- F-43m AlSb(110) on Pmmm KAuO2(011): ML-r2SCAN+rVV10 with HSE06 band edges valence offset (film less substrate) 1.90 eV
- TmN(100) on SnSb2Te4(0001): ML-r2SCAN+rVV10 with HSE06 band edges (remark: 4f levels left out) valence offset (film less substrate) 0.15 eV
- Na2Te(110) on AlAsO4(01-12): ML-r2SCAN+rVV10 with HSE06 band edges valence offset (film less substrate) 3.62 eV
- As2Te3(001) on ferroelectric orthorhombic HfO2(110), coincidence cell 2: ML-r2SCAN+rVV10 with HSE06 band edges valence offset (film less substrate) 2.85 eV
- SrS(100) on InGaAs2(112) [zincblende (110)]: ML-r2SCAN+rVV10 with HSE06 band edges valence offset (film less substrate) -1.40 eV
- SrSe(100) on HfGeTe4(010): ML-r2SCAN+rVV10 with HSE06 band edges valence offset (film less substrate) -0.54 eV
- AlN(10-10) on WS2(0001): ML-r2SCAN+rVV10 with HSE06 band edges valence offset (film less substrate) -1.14 eV
- trigonal SiO2(01-11) on GdNbO4(010): ML-r2SCAN+rVV10 with HSE06 band edges (remark: 4f levels left out) valence offset (film less substrate) -0.26 eV
- cubic GeTe(100) on PbTe(100): ML-r2SCAN+rVV10 with HSE06 band edges valence offset (film less substrate) 0.72 eV
- cubic CdSe(110) on MoO3(100), coincidence cell 2: ML-r2SCAN+rVV10 with HSE06 band edges valence offset (film less substrate) 2.74 eV
- P4/nmm LiOH(001) on R-3m RbTmO2(10-11), fit 2: ML-r2SCAN+rVV10 with HSE06 band edges (remark: 4f levels left out) valence offset (film less substrate) -1.33 eV
- cubic PbTiO3(100) on trigonal Pr2O3(0001): ML-r2SCAN+rVV10 with HSE06 band edges (remark: 4f levels left out) valence offset (film less substrate) 0.35 eV